Sm₀.₇P₀.₃O₁.₈/4H-SiC stack / ML-r2SCAN with hybrid band edges (remark: a learned potential made the glass; this method failed a lab check; 4f levels left out) / conduction band discontinuity (Sm₀.₇P₀.₃O₁.₈ relative to 4H-SiC) 1.5 eV
SnMgO₃/Ga₂AsP stack / ML-r2SCAN with hybrid band edges (remark: a learned potential made the glass; this method failed a lab check) / conduction band discontinuity (SnMgO₃ relative to Ga₂AsP) -0.7 eV